Output of a DFT surrogate (not calculations):

CePd3In2 (Pnma) by ML-r2SCAN => free-carrier plasma frequency 2.64 eV
Sc$_{8}$In$_{6}$Ni$_{7}$Au$_{3}$ (P6$_{3}$mc) by ML-r2SCAN => free-carrier plasma frequency 2.11 eV